ML-r2SCAN+rVV10 predicts that monolayer ZrSe3 on Nb(110) has an unrelaxed work of separation W_sep of 4.21 J/m². ML-r2SCAN and PBEsol+U predicts that Sr3PtTe4 (Pmma, orthorhombic) has a static dielectric constant κ of 16.8. ML-DFT (r2SCAN) gives Er on α-Ga2O3(0001) an interface energy per unit area of -7.07 J/m². ML-r2SCAN+rVV10 with HSE06 band edges gives a Sb vacancy defect in Sb2SiS6 (C2/c, monoclinic) (remark: further charges may be stable) a (0/1-) thermodynamic transition level above the valence band edge of 0.77 eV. ML-r2SCAN+rVV10 gives a Rb3ZnBr5(310) slab (I4/mcm, tetragonal) a surface energy of 0.26 J/m². ML-r2SCAN+rVV10 predicts that a neutral Y vacancy defect in Y2O (R-3m, rhombohedral) (Y-rich) has a formation energy E_f of 1.96 eV. an ML model of a dielectric-dependent hybrid + spin-orbit coupling gives the LaAl0.25Y0.75O3/PbZrO3 heterojunction (substrate: PbSnO3(001)) (remark: this method failed a lab check) an Ec(second layer) - Ec(first layer) of -2.47 eV. ML-r2SCAN+rVV10 predicts that K2Co2Sn3TeP2O6 (Pm) has a rigidity modulus of 19.2 GPa. ML-hybrid DFT (HSE06) predicts that C on N's site in Mg12Sc2Ga3As3N18 (Cm) (remark: further charges may be stable) has a (0/1-) thermodynamic transition level above the valence band edge of 1.53 eV. ML-DFT (r2SCAN) gives the (100) surface of Ti6Sn2C (Fm-3m) a work function Φ of 3.83 eV. ML-r2SCAN+rVV10 with HSE06 band edges gives I4/mcm W5Si3(110) on P-3m1 ZrS2(0001) (remark: this method failed a lab check) a barrier height ΦBn of 0.22 eV. ML-DFT (r2SCAN) gives a MgFe4Rh5(001) slab (P4/mmm, tetragonal) a surface energy of 1.95 J/m².